| formula | space group | method | remark | result |
|---|---|---|---|---|
| Cd2BaO3 | No. 164 | ML-r²SCAN | - | hole mass 1.50 m_e |
| amorphous Ta49Pb29Ti22 oxide | - | ML-r2SCAN with HSE06's shift | a learned potential made the glass; this method failed a lab check | predicted Tauc gap 4.04 eV |
| Co8LaCa2SrGe8 | No. 123 | ML-r²SCAN | - | shear modulus 55 GPa |
| GaHf4N2 (10-11) | No. 194 | ML-r²SCAN | - | work function 3.74 eV |